Rough figures, taken from calculations and perturbed at random

Calculations on As on Si's site next to interstitial N in diamond cubic Si (Fd-3m) with approximate HSE yield a binding energy (positive if they attract) (between neutral defects) of 1.11 eV. With approximate HSE, we obtain for C on As's site next to interstitial Li in zinc-blende GaAs (F-43m) a binding energy (positive if they attract) (C_As(-1) + Li_i(+1) → C_As–Li_i(0)) of -0.14 eV. With approximate HSE, we obtain for a complex of substitutional sulfur and substitutional nitrogen in C (Fd-3m) (remark: N_C–S_C(-1) has rearranged away from the named sites) a binding energy (positive if they attract) (N_C(-1) + S_C(0) → N_C–S_C(-1)) of 3.31 eV. With approximate HSE, we obtain for a complex of a zirconium dopant on a hafnium site and a tungsten dopant on a hafnium site in monoclinic HfO2 (P2_1/c) a binding energy (positive if they attract) (W_Hf(0) + Zr_Hf(0) → W_Hf–Zr_Hf(0)) of 0.19 eV. Calculations on a complex of a sodium dopant on a zinc site and a sodium dopant on a zinc site in ZnO (zinc oxide) with approximate HSE (remark: a level of Na_Zn may be missing) yield a binding energy (positive if they attract) (Fermi level at the conduction band's bottom) of -0.51 eV. Calculations on a complex of an interstitial fluorine atom and a tin dopant on a gallium site in GaN (gallium nitride) with approximate HSE (remark: F_i can rearrange into a lower defect) yield a binding energy (positive if they attract) (Fermi level at mid-gap) of 1.03 eV. With approximate HSE, we obtain for a complex of an interstitial hydrogen atom and an indium dopant on a gallium site in β-Ga2O3 a binding energy (positive if they attract) (In_Ga(0) + H_i(+1) → In_Ga–H_i(+1)) of 0.16 eV. Calculations on a complex of an interstitial hydrogen atom and a vacant carbon site in 3C-SiC (F-43m) with approximate HSE (remark: the atom fills the vacancy) yield a binding energy (positive if they attract) (v_C(+2) + H_i(+1) → v_C–H_i(+3)) of 0.98 eV. With approximate HSE, we obtain for Ge on La's site next to interstitial O in hexagonal La2O3 (P-3m1) (remark: the host may rearrange around O_i(+2)) a binding energy (positive if they attract) (Fermi level at the host's own trapped hole's level) of 0.1 eV. Calculations on a complex of a vacant germanium site and a carbon dopant on a silicon site in zinc-blende Si0.5Ge0.5 (F-43m) (ordered alloy phase) with approximate HSE (remark: C_Si–v_Ge(-1) can rearrange into a lower defect; C_Si(0) can rearrange into a lower defect; v_Ge(-1) can rearrange into a lower defect) yield a binding energy (positive if they attract) (C_Si(0) + v_Ge(-1) → C_Si–v_Ge(-1)) of 0.25 eV. Calculations on a complex of a lanthanum dopant on an aluminum site and a germanium dopant on an aluminum site in sapphire (Al2O3) with approximate HSE yield a binding energy (positive if they attract) (Ge_Al(+1) + La_Al(+2) → Ge_Al–La_Al(+3)) of -0.52 eV. Calculations on a complex of a silicon dopant on a zirconium site and a lanthanum dopant on a zirconium site in m-ZrO2 with approximate HSE (remark: the host may rearrange around La_Zr–Si_Zr(+2); the host may rearrange around La_Zr(+1)) yield a binding energy (positive if they attract) (La_Zr(+1) + Si_Zr(+1) → La_Zr–Si_Zr(+2)) of 0.95 eV. With approximate HSE, we obtain for a complex of a nitrogen dopant on a phosphorus site and a cadmium dopant on a gallium site in GaP (gallium phosphide) a binding energy (positive if they attract) (Fermi level at the valence band's top) of 0.4 eV. With approximate HSE, we obtain for a complex of a vacant oxygen site and a zirconium dopant on an indium site in bixbyite In2O3 (Ia-3) a binding energy (positive if they attract) (Fermi level at the conduction band's bottom) of -0.41 eV. Calculations on Hf on Al's site next to a vacancy of Al in wurtzite AlN (P63mc) with approximate HSE (remark: v_Al can rearrange into a lower defect) yield a binding energy (positive if they attract) (Hf_Al(+1) + v_Al(-2) → Hf_Al–v_Al(-1)) of 1.78 eV. Calculations on a gallium-vacancy complex in Ge with approximate HSE yield a binding energy (positive if they attract) (Ga_Ge(-1) + v_Ge(-2) → Ga_Ge–v_Ge(-3)) of 0.25 eV.